Predictions of a model fitted to DFT for possibly hypothetical materials (not first-principles results).

[ML-r2SCAN] rubidium neodymium copper sulfide (RbNd2CuS4) (P21/c, no. 14): elastic tensor component C13 = 33 GPa
[ML-r2SCAN] iron gallium germanide (FeGaGe2) (I4/mmm, no. 139): elastic tensor component C13 = 46 GPa
[ML-r2SCAN] intermetallic Y3NiPt2In3 (P-62m, no. 189): elastic tensor component C13 = 94 GPa
[ML-r2SCAN] La2SnNF (I-4m2, no. 119): elastic tensor component C13 = 40 GPa
[ML-r2SCAN] intermetallic Ti5Mo2 (C2/m, no. 12): elastic tensor component C13 = 104 GPa
[ML-r2SCAN] intermetallic YMg2ZrAg4 (P2, no. 3): elastic tensor component C13 = 61 GPa
[ML-r2SCAN] TiVSnC (P63mc): elastic tensor component C13 = 93 GPa
[ML-r2SCAN] strontium manganese copper silicide (Sr2MnCu3Si2) (P3m1, no. 156): elastic tensor component C13 = 24 GPa
[ML-r2SCAN+U] La3PdO6 (R3): elastic tensor component C13 = 89 GPa
[ML-r2SCAN] intermetallic HfZr5Rh5 (C2/m, no. 12): elastic tensor component C13 = 125 GPa
[ML-r2SCAN] calcium scandium sulfide (CaSc3S4) (I4/mmm, no. 139): elastic tensor component C13 = 47 GPa
[ML-r2SCAN] calcium zinc tungsten oxide (Ca2ZnW3O12) (I-4, no. 82): elastic tensor component C13 = 52 GPa